ML-r²SCAN with HSE06's shift predicts that glassy Sb29As20Te51 (remark: a learned potential made the glass; this method failed a lab check) has a predicted Tauc gap of 0.62 eV.
ML-r²SCAN with HSE06's shift gives glassy Si0.86Al0.14O0.336N1.063 (remark: a learned potential made the glass; this method failed a lab check) a predicted Tauc gap of 4.84 eV.
ML-r²SCAN with HSE06's shift predicts that glassy Ge18Se77S5 (remark: a learned potential made the glass; this method failed a lab check) has a predicted Tauc gap of 1.73 eV.
ML-r²SCAN with HSE06's shift gives glassy 55.2Ta2O5-17.2La2O3-27.6GeO2 (mol%) (remark: a learned potential made the glass; this method failed a lab check) a predicted Tauc gap of 4.89 eV.